# Values estimated by a neural network for real and hypothetical materials

- pyrite-type RuTe2(100)/monoclinic Ta2O5(100): ML-r²SCAN+rVV10 with HSE06 band edges conduction band discontinuity ΔE_c (positive if higher in RuTe2) -1.2 eV
- Sc2FeC2 (No. 12): ML-r²SCAN second-order elastic constant C33 240 GPa